Q: What does ML-r²SCAN give for In3AsAu2O9 (Pmm2)?
A: The g(EF) is 0.079 per eV per atom.

Q: What does ML-r2SCAN+rVV10 give for ZrCo2Te2ICl4 (Pmm2)?
A: The Js is 0.001 T.

Task: estimate the ML-r2SCAN+rVV10 result for the tungsten(110)/Ti-terminated lead titanate (100) (tetragonal perovskite type) interface (remark: this method failed a lab check).
Answer: effective work of adhesion min(W_sep, 2γ_metal) 2.31 J m⁻²

Task: estimate the ML-r2SCAN+rVV10 and HSE06 result for Nb2P4Te13 (P-1).
Answer: position of the strongest infrared absorption band 335 cm-1

Task: estimate the ML-r²SCAN result for Sr6BiSc(BO3)6 (R3m).
Answer: phonon free energy Fph(298 K) 56 meV atom⁻¹

Task: estimate the ML-HSE06 result for LiHf2N3 (Immm).
Answer: sub-gap reflectivity R 0.217

Q: What does ML-r2SCAN shifted to the HSE06 gap give for KZr(HAsO4)(AsO4) (P2/c)?
A: The birefringence value (Δn) at λ = 589 nm is 0.044.

Q: What does ML-r2SCAN shifted to the HSE06 gap give for CsCa2IO6 (P21/c)?
A: The Abbe no. is 46.3.

Task: estimate the ML-r²SCAN result for La2PdAl (P21/m).
Answer: αs (opaque sample) 40.7 %

Task: estimate the ML-r²SCAN result for Cr4CoIr10Rh (P63mc).
Answer: D(EF) with spin-orbit interaction 0.78 per eV per atom

Task: estimate the ML-r²SCAN result for YCu3Ru4O12 (Im-3).
Answer: phonon free energy Fph(50 K) 65.5 meV atom⁻¹

Q: What does ML-r2SCAN+U give for Tl2NiGeO4 (P-1)?
A: The C33 is 59 GPa.

Task: estimate the ML-r2SCAN shifted to the HSE06 gap result for LiMnO4 (P21/c).
Answer: real part of the refractive index for E ∥ c at 589 nm 2.48

Task: estimate the ML-r2SCAN+rVV10 and r2SCAN result for Zn3In2Se6 (R3).
Answer: C12 33 GPa

Task: estimate the ML-r2SCAN + SOC result for K8Ga2O7 (P21/c).
Answer: r2SCAN-calculated gap including spin-orbit effects 2.90 eV

Task: estimate the ML-r2SCAN+rVV10 result for a titanium trialuminide (101)/titanium diselenide (0001) stack.
Answer: shortest distance across the interface 2.42 Å